Estimates from a network trained on simulations for known or invented materials.

ML-r²SCAN run on RhO2/3C-SiC(001) stack finished: interfacial energy = -4.34 J/m^2
ML-r²SCAN run on RhPt6Ir (P4/mmm) finished: bulk modulus = 276 GPa
ML-r²SCAN+U run on tribarium tungstate (Ba3WO6) (R-3), at 300 K finished: monoisotopic lattice thermal conductivity = 2.77 W m-1 K-1
ML-r²SCAN+rVV10 run on C12H14CaN2O8 (C2/m) finished: effective hole mass = 9.5 m_e
ML-r²SCAN+rVV10 with HSE06 band edges run on interface between Mo(110) and Y2Si2O7(110) finished: Schottky barrier height for electrons = 1.94 eV
ML-r²SCAN with HSE06's shift run on amorphous Fe56La44 oxide (remark: a learned potential made the glass; this method failed a lab check) finished: predicted Tauc gap = 4.27 eV
ML-r²SCAN with HSE06 band edges run on DyBi2O4I (P4/mmm), vanadium replacing bismuth (remark: further charges may be stable; 4f levels left out) finished: (0/1-) charge transition level above the VBM = 2.10 eV
ML-r²SCAN+rVV10 with HSE06 band edges run on Na2Se(110) on top of CuGaSe2(101), lattice match 2 finished: Ev(Na2Se) - Ev(CuGaSe2) = -1.14 eV
ML-r²SCAN run on ZrNb3Zn15Ni18Au2 (P1), neutral vacant nickel site, Ni-rich finished: formation energy = 0.55 eV
ML-r²SCAN+rVV10 run on Co(0001)/1L-ZrSe2 finished: work of separation without relaxation = 1.23 J/m^2
ML-r²SCAN run on amorphous SiO2/HfO2 with a dipole layer of In oxide (10.9×10¹⁴ cations/cm²) (remark: a learned potential made the glass; this method failed a lab check; the HfO2 is largely crystalline) finished: change in threshold voltage = -0.168 V
ML-DD-RSH-CAM run on HfWSe4Cl2 (C2), vacant chlorine site (remark: further charges may be stable) finished: (1+/0) charge transition level above the VBM = 1.36 eV
ML-r²SCAN run on CoOs6Pt (P4/mmm) finished: plasma energy ħω_p = 5.41 eV
ML-r²SCAN+rVV10 with HSE06 band edges run on interface between Nb(110) and MgCO3(10−14) finished: Schottky barrier height for electrons = 2.14 eV
ML-r²SCAN with HSE06 band edges run on PtAl2 on AlP(001) (remark: this method failed a lab check) finished: Schottky barrier height for electrons = 0.81 eV
ML-r²SCAN run on RbNaAs2Se4 (C2/c) finished: effective hole mass = 2.11 m_e